Surrogate-model predictions

| Crystal | Symmetry | System | Theory | Remark | Result |
|---|---|---|---|---|---|
| MgO | Fm-3m | Zr incorporated on the Mg sublattice next to the C interstitial | ML-predicted HSE06 hybrid DFT | shallow levels aren't counted | E(1−/2−) - E_VBM 6.31 eV |
| 4H-SiC | - | Re incorporated on the Si sublattice next to the vanadium interstitial | estimated HSE06 hybrid DFT | shallow levels aren't counted | E(4+/3+) - E_VBM 0.14 eV |
| CaF2 | Fm-3m | Sc on Ca's site next to Ti on Ca's site | surrogate HSE06 hybrid DFT | - | pair binding energy for (Sc_Ca–Ti_Ca)^{3+} formed from Sc_Ca^{1+} + Ti_Ca^{2+} (energy released on pairing) -0.44 eV |
| wurtzite ZnO | P63mc | Li on Zn's site next to interstitial K | surrogate HSE06 hybrid DFT | - | pair binding energy for (Li_Zn–K_i)^{0} formed from Li_Zn^{1-} + K_i^{1+} (energy released on pairing) 0.85 eV |
| hafnon (HfSiO4) | - | In incorporated on the Si sublattice next to La incorporated on the Si sublattice | ML-estimated HSE06 hybrid DFT | shallow levels aren't counted | E(2+/1+) - E_VBM 0.18 eV |
| monoclinic HfO2 | - | Ba incorporated on the Hf sublattice next to Sr incorporated on the Hf sublattice | ML-predicted HSE06 hybrid DFT | - | pair binding energy for (Ba_Hf–Sr_Hf)^{2-} formed from Ba_Hf^{0} + Sr_Hf^{2-} (energy released on pairing) 1.03 eV |
| wurtzite GaN | - | Mn incorporated on the Ga sublattice next to Y incorporated on the Ga sublattice | surrogate HSE06 hybrid DFT | - | pair binding energy for (Mn_Ga–Y_Ga)^{0} formed from Mn_Ga^{0} + Y_Ga^{0} (energy released on pairing) 0.24 eV |
| diamond cubic Si | Fd-3m | O interstitial next to the vanadium interstitial | ML-predicted HSE06 hybrid DFT | - | pair binding energy for n-type limit, E_F = E_c (energy released on pairing) 0.66 eV |
| rutile GeO2 | P4_2/mnm | S incorporated on the O sublattice next to the Cr interstitial | surrogate HSE06 hybrid DFT | - | pair binding energy for (S_O–Cr_i)^{5+} formed from S_O^{2+} + Cr_i^{3+} (energy released on pairing) -0.98 eV |
| corundum (Al2O3) | - | Y incorporated on the Al sublattice next to the Mn interstitial | estimated HSE06 hybrid DFT | shallow levels aren't counted | E(3+/2+) - E_VBM 1.74 eV |
| ordered Hf0.5Zr0.5O2 | Pc | B incorporated on the Hf sublattice next to the Na interstitial, an ordered alloy | ML-estimated HSE06 hybrid DFT | shallow levels aren't counted | E_CBM - E(2+/1+) 4.96 eV |
| rutile SnO2 | - | Ge incorporated on the Sn sublattice next to the H interstitial | estimated HSE06 hybrid DFT | - | pair binding energy for (Ge_Sn–H_i)^{1+} formed from Ge_Sn^{0} + H_i^{1+} (energy released on pairing) 0.21 eV |
| zinc-blende GaAs | F-43m | Ga on As's site next to Ti on Ga's site | ML-predicted HSE06 hybrid DFT | shallow levels aren't counted | acceptor ionization energy (0/1−) 0.45 eV |
| 2H-MoS2 | P6_3/mmc | Ga incorporated on the Mo sublattice next to Si incorporated on the Mo sublattice | ML-estimated HSE06 hybrid DFT | - | pair binding energy for (Ga_Mo–Si_Mo)^{0} formed from Ga_Mo^{0} + Si_Mo^{0} (energy released on pairing) 0.47 eV |
| diamond-cubic Ge | Fd-3m | Zn substitutional next to the Fe interstitial | surrogate HSE06 hybrid DFT | - | pair binding energy for neutral pair from neutral constituents (energy released on pairing) 1.51 eV |
| antiferrodistortive SrTiO3 | - | Be incorporated on the Ti sublattice next to Li incorporated on the Ti sublattice | surrogate HSE06 hybrid DFT | shallow levels aren't counted | E(1−/3−) - E_VBM 1.08 eV |
| rhombohedral YOF | - | diffusion of interstitial Te, q=0 | ML-estimated r2SCAN meta-GGA | - | migration barrier 1.32 eV |
| Cu2O | Pn-3m | C incorporated on the O sublattice next to Ti incorporated on the Cu sublattice | ML-estimated HSE06 hybrid DFT | - | pair binding energy for neutral pair from neutral constituents (energy released on pairing) 2.07 eV |
| hexagonal La2O3 | P-3m1 | Ag incorporated on the La sublattice next to the N interstitial | ML-predicted HSE06 hybrid DFT | shallow levels aren't counted | acceptor ionization energy (0/1−) 2.41 eV |
| fluorite CeO2 | - | Nb incorporated on the Ce sublattice next to the vanadium interstitial | ML-HSE06 hybrid DFT | - | pair binding energy for (Nb_Ce–vanadium_i)^{0} formed from Nb_Ce^{0} + vanadium_i^{0} (energy released on pairing) 1.09 eV |
| garnet Y3Al5O12 | - | diffusion of interstitial Co, q=+1 | ML-predicted r2SCAN meta-GGA | - | migration barrier 0.65 eV |
| zinc-blende AlAs | - | diffusion of the Se_As-V_As complex, q=-2 | ML-estimated r2SCAN meta-GGA | - | migration barrier 2.95 eV |
| rutile TiO2 | - | diffusion of interstitial P, q=+3 | ML-estimated HSE06 hybrid DFT | - | migration barrier 1.44 eV |
| monoclinic ZrO2 | - | diffusion of interstitial Zn, q=+2 | ML-estimated r2SCAN meta-GGA | - | migration barrier 2.22 eV |
| zinc-blende GaP | - | diffusion of interstitial Ru, q=+1 | surrogate r2SCAN meta-GGA | - | migration barrier 0.85 eV |
| h-BN | P6_3/mmc | Ca incorporated on the B sublattice next to Zr incorporated on the B sublattice | surrogate HSE06 hybrid DFT | shallow levels aren't counted | E(1+/0) - E_VBM 1.58 eV |
| rhombohedral perovskite LaAlO3 | - | C incorporated on the La sublattice next to Ti incorporated on the La sublattice | ML-HSE06 hybrid DFT | - | pair binding energy for (C_La–Ti_La)^{2-} formed from C_La^{2-} + Ti_La^{0} (energy released on pairing) 1.25 eV |
| cubic Y2O3 | Ia-3 | Be on Y's site next to Hf on Y's site | ML-HSE06 hybrid DFT | shallow levels aren't counted | E(1+/0) - E_VBM 1 eV |
| β-Ga2O3 | C2/m | Ba on Ga's site next to Re on Ga's site | ML-estimated HSE06 hybrid DFT | shallow levels aren't counted | acceptor ionization energy (0/1−) 3.96 eV |
| zinc-blende ZnTe | - | diffusion of interstitial Sr, q=+2 | ML-predicted HSE06 hybrid DFT | - | migration barrier 1.3 eV |
| zinc-blende InP | - | diffusion of interstitial N, q=-1 | ML-estimated r2SCAN meta-GGA | - | migration barrier 1.6 eV |